ML estimates.

At the ML-r2SCAN+rVV10 level, Rb4TlBr5 (I4, #79) shows a hole mass of 1.98 m_e. According to ML-r2SCAN, without spin-orbit coupling, averaged at 300 K, over all directions, Zn35PtO36 (P3m1) has a mean hole mass of 6.7 mₑ.